* amorphous Ge73Ni27 oxide: ML-r²SCAN+rVV10 (remark: a learned potential made the glass) E-modulus 55 GPa
* Ru(0001) on WSi-ended W5Si3(110) (W5Si3 structure): ML-r²SCAN+rVV10 (remark: this method failed a lab check) work of separation 5.33 J/m^2